Ti₃Rh₁₃ in No. 221 by ML-r2SCAN -> predicted Eg 0.00 eV